ML estimates for real and hypothetical materials (not calculations):

Q: What does ML-r²SCAN give for amorphous SiO2/HfO2 with an oxide layer of 75% Ce and 25% Mo (remark: a learned potential made the glass; this method failed a lab check; the HfO2 is largely crystalline)?
A: The ΔV$_{T}$ is -0.474 V.

Q: What does ML-r²SCAN give for the a-SiO$_{2}$/a-HfO$_{2}$ heterostructure with a ternary oxide interlayer of 75 cation% Ra and 25 cation% Cs (remark: a learned potential made the glass; this method failed a lab check; the HfO2 is largely crystalline)?
A: The ΔV$_{T}$ is -1.472 V.

Task: estimate the ML-r²SCAN result for the a-SiO$_{2}$/a-HfO$_{2}$ heterostructure with a ternary oxide interlayer of 50 cation% Nd and 50 cation% Sc (remark: a learned potential made the glass; this method failed a lab check; the HfO2 is largely crystalline).
Answer: ΔV$_{T}$ -0.381 V

Task: estimate the ML-r²SCAN result for amorphous SiO2/HfO2 with an oxide layer of 75% Rb and 25% Ba (remark: a learned potential made the glass; this method failed a lab check; the HfO2 is largely crystalline).
Answer: ΔV$_{T}$ -2.050 V

Q: What does ML-r²SCAN give for the a-SiO$_{2}$/a-HfO$_{2}$ heterostructure with a ternary oxide interlayer of 50 cation% Al and 50 cation% Ho (remark: a learned potential made the glass; this method failed a lab check; the HfO2 is largely crystalline)?
A: The ΔV$_{T}$ is -0.152 V.

Task: estimate the ML-r²SCAN result for the a-SiO$_{2}$/a-HfO$_{2}$ heterostructure with a ternary oxide interlayer of 50 cation% La and 50 cation% Pa (remark: a learned potential made the glass; this method failed a lab check; the HfO2 is largely crystalline).
Answer: ΔV$_{T}$ -0.347 V

Q: What does ML-r²SCAN give for the a-SiO$_{2}$/a-HfO$_{2}$ heterostructure with a ternary oxide interlayer of 75 cation% Sc and 25 cation% Tl (remark: a learned potential made the glass; this method failed a lab check; the HfO2 is largely crystalline)?
A: The ΔV$_{T}$ is -0.397 V.

Q: What does ML-r²SCAN give for amorphous SiO2/HfO2 with an oxide layer of 75% Mo and 25% Y (remark: a learned potential made the glass; this method failed a lab check; the HfO2 is largely crystalline)?
A: The ΔV$_{T}$ is -0.256 V.